formula  symmetry  system  method  remark  result
R-3m LiCoO2(0001) on I-42d ZnGeP2(110)  -  -  ML-r2SCAN+rVV10 with HSE06 band edges  -  valence offset (film less substrate) -0.5 eV
FeZr$_{2}$NbO$_{8}$  #38  -  ML-r2SCAN+U  -  energy of formation -3.1 eV per atom
LaCe6MnTe3N9  P21/m  (001) surface, from the bulk band edges  ML-DFT-r2SCAN  -  ionization potential 4.6 eV
(20$\bar{1}$)-oriented Nd$_{2}$InSe$_{2}$S$_{2}$F surface  #12  from the bulk band edges  ML-DFT-HSE06  4f levels left out  ionization potential 6.3 eV
Sr$_{2}$GeTe$_{3}$  #36  300 K  ML-r2SCAN+rVV10  -  isotopically pure lattice thermal conductivity 1.0 W/(m K)
(010)-oriented Cu$_{3}$OF$_{2}$ surface  #71  -  ML-RPBE  -  adsorption energy of O by RPBE 2.6 eV
(015)-oriented Y$_{5}$Sc$_{2}$S$_{8}$ surface  #71  -  ML-DFT-r2SCAN  -  adsorption energy of OOH by r2SCAN 1.8 eV
Sr$_{6}$GaGeI$_{12}$Br$_{3}$  #63  -  ML-DFT-HSE06  -  estimated band gap 3.1 eV
melt-quenched amorphous B:H (89 at.% B and 11 at.% H, mass density 2.310 g cm⁻³)  -  -  ML-r2SCAN+rVV10  a learned potential made the glass  Young's modulus 337 GPa
CoSi$_{2}$(111)/WSSe monolayer (Se side down) contact  -  -  ML-r2SCAN+rVV10 with HSE06 band edges  this method failed a lab check  electron barrier 1.7 eV
Hf$_{6}$As$_{2}$S  #12  -  ML-DFT-r2SCAN  -  energy of formation -0.9 eV per atom
(010)-oriented Co$_{6}$Be surface  #15  -  ML-DFT-r2SCAN  -  surface energy 2.5 J/m²